Machine-learning estimates, not calculations

4H-SiC in P63mc, Mn on Si's site next to Si on C's site | ML-predicted hybrid DFT (HSE06) (remark: shallow levels aren't counted) | transition level ε(0/−) measured from the VBM 1.96 eV
2H-moly disulfide in #194, pair made of a titanium-for-molybdenum substitution and a titanium-for-molybdenum substitution | ML-hybrid DFT (HSE06) (remark: shallow levels aren't counted) | transition level ε(−/2−) measured from the VBM 0.51 eV
hexagonal lanthanum sesquioxide in #164, pair made of a carbon-for-lanthanum substitution and a fluorine-for-oxygen substitution | ML-predicted hybrid DFT (HSE06) (remark: shallow levels aren't counted) | transition level ε(3+/2+) measured from the VBM 0.53 eV
wurtzite aluminium nitride in #186, pair made of an arsenic-for-nitrogen substitution and a magnesium-for-aluminum substitution | ML-estimated hybrid DFT (HSE06) (remark: shallow levels aren't counted) | transition level ε(4+/3+) measured from the VBM 0.45 eV